Calculated results with some random noise added

{"compound": "m-HfO2", "system": "Nb_Hf-H_i pair", "method": "approximate HSE06", "binding energy associated with Nb_Hf(+1) + H_i(+1) → Nb_Hf–H_i(+2) [eV]": -0.43}